Formula	Symmetry	Method	Remark	Result
2L-CrAg2Se4	-	ML-r²SCAN+rVV10	this method failed a lab check	work of separation 0.347 J/m²
Si0.39Al0.28Sr0.23Mg0.1Ox glass	-	ML-r²SCAN+rVV10	a learned potential made the glass	formation energy -3.17 eV/atom
In0.5Ga0.5As/ZnS0.5Se0.4375Te0.0625 on InAs0.5P0.5(001)	-	ML-HSE06+SOC	this method failed a lab check	electron barrier from the first layer into the second 0.59 eV
Ga-Sc-O-N glass (cation ratio Ga:Sc = 88:12, N/(N+O) = 0.27)	-	ML-DFT (r2SCAN)	a learned potential made the glass	formation energy -1.92 eV/atom
tetragonal Ir3Si(101) grown on orthorhombic YF3(010)	-	ML-r²SCAN+rVV10	this method failed a lab check	work of separation 0.55 J/m²
BaInTaO5	C2/c	ML-hybrid DFT (HSE06)	-	predicted band gap 4.32 eV
Mg3AlB8	C2/m	ML-DFT (r2SCAN)	-	mean linear thermal expansion at 300 K 8.7 ppm/K
MgBe2Al12Ga8Se	P4mm	ML-DFT (r2SCAN)	-	bulk modulus 75 GPa